## K2Y4Sb21Te5C9 (space group P-1)
ML-r²SCAN results
interband ε2 (0.5 eV): 13.1